Machine-learning estimates, not calculations

With surrogate hybrid DFT (HSE06), we obtain for Ca$_{\mathrm{Al}}$–Nb$_{\mathrm{Al}}$ in α-Al$_{2}$O$_{3}$ (remark: shallow levels aren't counted) a transition level ε(+3/+2) measured from the VBM of 0.03 eV.
With ML-estimated hybrid DFT (HSE06), we obtain for a defect pair of Si substituting for N and interstitial vanadium in wurtzite GaN (remark: shallow levels aren't counted) a transition level ε(+1/0) measured from the VBM of 2.64 eV.
Calculations on Ga on Hf's site next to Na on Si's site in HfSiO4 in I41/amd with ML-hybrid DFT (HSE06) (remark: shallow levels aren't counted) yield a transition level ε(−1/−2) measured from the VBM of 1.97 eV.
With ML-estimated hybrid DFT (HSE06), we obtain for Br$_{\mathrm{O}}$–Na$_{\mathrm{i}}$ in monoclinic HfO$_{2}$ (remark: shallow levels aren't counted) a transition level ε(+4/+2) measured from the VBM of 0.61 eV.
Calculations on Ba on Zr's site next to interstitial Cu in HfZrO4 in Pc (an ordered alloy) with surrogate hybrid DFT (HSE06) (remark: shallow levels aren't counted) yield a transition level ε(+2/+1) measured from the VBM of 1.14 eV.
With ML-hybrid DFT (HSE06), we obtain for Hf$_{\mathrm{Si}}$–N$_{\mathrm{i}}$ in α-quartz SiO$_{2}$ in P3$_{2}$21, No. 154 (remark: shallow levels aren't counted) a transition level ε(0/−1) measured from the VBM of 3.76 eV.
Calculations on O$_{\mathrm{Si}}$–Sn$_{\mathrm{C}}$ in zinc blende SiC with ML-estimated hybrid DFT (HSE06) (remark: shallow levels aren't counted) yield a transition level ε(+1/0) measured from the VBM of 1.05 eV.
Calculations on Sr$_{\mathrm{Ga}}$–Na$_{\mathrm{i}}$ in β-Ga$_{2}$O$_{3}$ with surrogate hybrid DFT (HSE06) (remark: shallow levels aren't counted) yield a transition level ε(+1/0) measured from the VBM of 0.6 eV.
With estimated hybrid DFT (HSE06), we obtain for Ga on Sc's site next to Mg on Sc's site in cubic Sc2O3 in Ia-3 (remark: shallow levels aren't counted) a transition level ε(0/−1) measured from the VBM of 0.87 eV.
With ML-predicted hybrid DFT (HSE06), we obtain for Mn$_{\mathrm{W}}$–Ti$_{\mathrm{W}}$ in 2H-WS$_{2}$ (remark: shallow levels aren't counted) a transition level ε(−1/−2) measured from the VBM of 1.35 eV.
With ML-estimated hybrid DFT (HSE06), we obtain for a defect pair of interstitial Mn and interstitial vanadium in hexagonal La$_{2}$O$_{3}$ in P$\bar{3}$m1, No. 164 (remark: shallow levels aren't counted) a transition level ε(+5/+4) measured from the VBM of 2.12 eV.
Calculations on a vacancy of N next to interstitial Na in wurtzite AlN in P63mc with surrogate hybrid DFT (HSE06) (remark: shallow levels aren't counted) yield a transition level ε(0/−1) measured from the VBM of 4.67 eV.